Estimates for ideal, clean interfaces

Task: estimate the surrogate r²SCAN+rVV10 result for Sb(0001) on B-ended MoB2(0001) (rhombohedral MoB2 structure) (remark: this method has passed no lab check, and failed one on pairs that react).
Answer: work of separation W$_{sep}$ 0.8 J m-2

Q: What does surrogate r²SCAN+rVV10 give for tetragonal TiAlN$_{2}$ (001) [rock salt (100)]/orthorhombic zirconium monosilicide (010)?
A: The work of separation W$_{sep}$ is 2 J m-2.

Task: estimate the surrogate r²SCAN+rVV10 result for Pnma SrCaSi(001) on P63mc MgTe(11-20).
Answer: work of separation W$_{sep}$ 0.8 J m-2

Task: estimate the surrogate r²SCAN+rVV10 result for the ceria (111)–Al$_{3}$Sc (111) interface (remark: this method failed a lab check: a work of adhesion's change between two substrates).
Answer: work of separation W$_{sep}$ 1.9 J m-2

Q: What does surrogate r²SCAN+rVV10 give for tetragonal Ta$_{3}$B$_{2}$ (100)/cubic germanium telluride (110) (remark: this method failed a lab check: work of separation)?
A: The work of separation W$_{sep}$ is 2.8 J m-2.

Q: What does surrogate r²SCAN+rVV10 give for R-3m Sb(0001) on I4/mmm Ba4Sb2O(001) (remark: this method failed a lab check: work of separation)?
A: The work of separation W$_{sep}$ is 0.5 J m-2.

Q: What does surrogate r²SCAN+rVV10 give for F-43m GaP(110) on P2/c GdTaO4(001)?
A: The work of separation W$_{sep}$ is 0.7 J m-2.

Q: What does surrogate r²SCAN+rVV10 give for Pnma Co2Si(001) on P63/mmc Ru(10-10)?
A: The work of separation W$_{sep}$ is 4.7 J m-2.